Output of a DFT surrogate (not calculations):

- Li3Ir(NO2)6 (space group R-3m): ML-r2SCAN elastic constant (C11) 76 GPa
- InW3Te3 (space group P6_3/m): ML-r2SCAN+rVV10 elastic constant (C11) 55 GPa
- YCuZn (space group Amm2): ML-r2SCAN elastic constant (C11) 132 GPa
- RhCu6Au (space group P4/mmm): ML-r2SCAN elastic constant (C11) 214 GPa
- Ta3CuC (space group Cmcm): ML-r2SCAN elastic constant (C11) 363 GPa
- CaCdAl (space group P-62m): ML-r2SCAN elastic constant (C11) 90 GPa
- La4Rh3Cu (space group Pmm2): ML-r2SCAN elastic constant (C11) 91 GPa
- N10H6I2 (space group Cc): ML-r2SCAN+rVV10 elastic constant (C11) 33 GPa
- RhPd2 (space group I4/mmm): ML-r2SCAN elastic constant (C11) 328 GPa
- Ba7ThB17O10 (space group P-1): ML-r2SCAN elastic constant (C11) 143 GPa
- AgBi3S5 (space group Pn-3): ML-r2SCAN elastic constant (C11) 72 GPa
- BaCeBi2 (space group Cmcm): ML-r2SCAN elastic constant (C11) 67 GPa
- Li11Ti6O18 (space group I41/a): ML-r2SCAN+U elastic constant (C11) 213 GPa
- AlInF6 (space group R-3): ML-r2SCAN+U elastic constant (C11) 67 GPa
- In4FeI3 (space group Pmm2): ML-r2SCAN elastic constant (C11) 36 GPa
- Ir2ZnSn (space group P4/mmm): ML-r2SCAN elastic constant (C11) 328 GPa
- CaFeO(PO4) (space group P2_12_12_1): ML-r2SCAN+U elastic constant (C11) 163 GPa
- BaNi3Sb2 (space group C2/m): ML-r2SCAN elastic constant (C11) 110 GPa
- Ba2Zn4SGe3 (space group P-4m2): ML-r2SCAN elastic constant (C11) 106 GPa
- SnSeTe (space group Pmm2): ML-r2SCAN+rVV10 elastic constant (C11) 83 GPa
- LiHfGe (space group P3): ML-r2SCAN elastic constant (C11) 180 GPa
- YNi3ZnAl (space group P-62m): ML-r2SCAN elastic constant (C11) 198 GPa
- Pt2Nb2C3 (space group C2/m): ML-r2SCAN elastic constant (C11) 382 GPa
- Sr2Ir2Al2B (space group C2/m): ML-r2SCAN elastic constant (C11) 109 GPa